non-crystalline As₁₁Se₂₉S₆₀ (at.%) / ML-r2SCAN+rVV10 (remark: a learned potential made the glass) / mass density 2.92 g/cm3
CuZn(110)/ML PtS₂ contact / ML-r2SCAN+rVV10 / work of adhesion W_adh for rigid separation 0.99 J m⁻²
junction between LaAl₀.₂₅Y₀.₇₅O₃ and BaSnO₃, pseudomorphic on PrScO₃(001) / an ML model of a dielectric-dependent hybrid + SOC (remark: this method failed a lab check) / CBO (BaSnO₃ − LaAl₀.₂₅Y₀.₇₅O₃) -3.86 eV
Sr₃BiN(110)/LiAlGe(110) interface / ML-r2SCAN+rVV10 with HSE06 band edges / VBO (Sr₃BiN − LiAlGe) -0.10 eV